compound	space group	method	refractive index at long wavelengths
thallium holmium tin chloride (TlHoSnCl6)	P312	ML-r2SCAN+rVV10 shifted to the HSE06 gap	1.89
K2NaGaAs2	Ibam	ML-r2SCAN+rVV10 shifted to the HSE06 gap	2.65
BiTiNbO6	P-31c	ML-r2SCAN shifted to the HSE06 gap	2.38
Sc2Se2BrCl	Pmm2	ML-r2SCAN+rVV10 shifted to the HSE06 gap	2.38